Machine-learning estimates, not calculations

Task: estimate the estimated r²SCAN+rVV10 result for SiC2N4(110) (Pn-3m) grown on AlP(110) (F-43m).
Answer: interfacial work of separation 0.54 J m⁻²

Task: estimate the estimated r²SCAN+rVV10 result for SnO2(100) (P42/mnm) grown on LaOF(100) (P4/nmm).
Answer: interfacial work of separation 0.84 J m⁻²

Q: What does estimated r²SCAN+rVV10 give for Ti3B4(001) (Immm) grown on ScPdSb(110) (F-43m) (remark: this method failed a lab check: work of separation)?
A: The interfacial work of separation is 2.39 J m⁻².

Task: estimate the estimated r²SCAN+rVV10 result for Nb3Si(110) (P42/n) grown on LaPd3(110) (Pm-3m).
Answer: interfacial work of separation 3.9 J m⁻²

Task: estimate the estimated r²SCAN+rVV10 result for I-42d CuInS2(101) on C2/c ZnSiO3(110).
Answer: interfacial work of separation 0.77 J m⁻²

Task: estimate the estimated r²SCAN+rVV10 result for W(100) (Im-3m) grown on ScPd3(100) (Pm-3m).
Answer: interfacial work of separation 4.39 J m⁻²

Task: estimate the estimated r²SCAN+rVV10 result for C(0001) (P63/mmc) grown on HfMo2(111) (Fd-3m).
Answer: interfacial work of separation 1.34 J m⁻²

Task: estimate the estimated r²SCAN+rVV10 result for Pm-3m SrMg(111) on F-43m AlAs(110) (remark: this method failed a lab check: work of separation).
Answer: interfacial work of separation 1.29 J m⁻²